## a-Si₀.₃₇B₀.₃₂Al₀.₂₁Ti₀.₁O₁.₇₃
ML-r2SCAN+rVV10 results
remark: a learned potential made the glass
density: 2.4 g/cm³

## Ti12Cr5Co3S28 in C2/m
ML-r²SCAN results
bulk modulus: 77 GPa

## MnFeSi5 in P21212, (101) surface
ML-RPBE results
adsorption energy of N by RPBE: -0.3 eV

## amorphous silicon niobium phosphorus oxynitride (Si₀.₇₅Nb₀.₂₁P₀.₀₄O₀.₇₅N₀.₉₁₇)
ML-r2SCAN+rVV10 results
remark: a learned potential made the glass
formation energy: -1.8 eV/atom